Estimated by a model fitted to DFT

crystal & symmetry & case & method & migration barrier [eV] \\
\hline
SiO2 & P3221 & Sb migration by the interstitial mechanism, α-quartz, charge +1 & ML-predicted DFT-HSE06 & 0.56 \\